Calculated results with some random noise added

wurtzite GaN (space group P63mc), Li_Ga-Si_Ga complex by approximate HSE06 → ε(0/-1) referenced to the valence band edge 0.49 eV
baddeleyite-type HfO2, substitutional Al on the Hf sublattice by approximate HSE06 → transition level above valence band (0/-1) 0.92 eV
hafnon, HfSiO4, one P atom in place of a host Si atom with the H interstitial as its nearest neighbour by approximate HSE06 (remark: some electrons of P_Si–H_i(-4) may be the host's own) → energy of the -2/-4 transition above the valence band top 6.59 eV
Hf0.5Zr0.5O2 in hafnia's polar orthorhombic form, with Hf and Zr in alternate (001) planes, nearest-neighbor pair of N at an O site and Mg on the Hf site by approximate HSE06 → position of the -1/-3 level above the VBM 2.47 eV
monoclinic ZrO2, complex of a Ge_Zr substitution and substitutional Ti on the Zr sublattice by approximate HSE06 → energy of the -2/-3 transition above the valence band top 4.18 eV